These calculated values have been blurred a little, so none is exact.

What does approximate r²SCAN+rVV10 give for the unrelaxed separation energy per unit area of monolayer PbI2 on HfTe2? about 0.2 J/m^2.
System: the Si_Ga-V_As associate in CuAu-I ordered In0.5Ga0.5As (atomically ordered alloy); functional: approximate DFT-HSE06; association energy for (Si_Ga-V_As)⁺² from Si_Ga⁺¹ + V_As⁺¹ (energy released on pairing): about -0.9 eV.
If approximate PBE0 is used for the Li_Ga-N_O associate in monoclinic gallium sesquioxide, the resulting (0/-2) level relative to the valence band maximum is about 3.46 eV.
Here the electron barrier height for the LaPd5/AlP(001) interface (remark: this method failed its lab check) is given by approximate r²SCAN with HSE06 band edges as 1.5 eV.
Approximate r²SCAN+rVV10 with HSE06 band edges puts the electron barrier height for the Nb(110)–HfSiO4(100) (zircon structure) interface at about 2.32 eV.
For a system consisting of the Si_Sb-Si_Sb associate in gallium(III) antimonide, the approximate DFT-HSE06 association energy for neutral defects (energy released on pairing) is about 0.06 eV.
Note on the N_O-Ti_Hf associate in polar orthorhombic hafnium(IV) oxide (Pca21): association energy for neutral defects (energy released on pairing) with approximate DFT-HSE06 is about 0.5 eV.
Evaluating the upper limit of the migration energy for three-dimensional diffusion for In migration by the interstitial mechanism in BeO (P63mc, wurtzite, charge +3) (remark: In r2SCAN a form with the displaced host atom further from the guest, or the host further rearranged, lies up to 0.2 eV below the lowest compact form) with approximate DFT-r2SCAN gives 2.51 eV.
The approximate DFT-r2SCAN data give the dopant segregation energy (interface minus Ge bulk) for an interfacial Sb_Ge or Sb_Si defect in the Ge/Si(110) heterostructure (1.59×10¹⁴/cm²) as 0.0 eV.
With the approximate DFT-HSE06 functional, the dopant segregation energy (interface minus Si bulk) for Sb in place of Ge or Si at the interface of Si0.5Ge0.5 on Si(111) (1.95×10¹⁴ per cm²) (remark: the alloy is an ordered stand-in) works out to 0.05 eV.
Entry for 1L-HfS2 in contact with Y(0001): approximate r²SCAN+rVV10 unrelaxed separation energy per unit area = about 3.0 J/m^2.
Method: approximate DFT-r2SCAN; property: unrelaxed interfacial separation energy per unit area; structure: crystalline Hf3MoN4 deposited on a-Al2O3, with 4.5 interfacial O atoms per nm² (remark: a learned potential made the glass); value: 5.60 J/m^2.
The short answer is that the approximate DFT-HSE06 metastable (+1/0) level relative to the valence band maximum for the As_Ge-Bi_Ge associate in germanium is 0.49 eV.
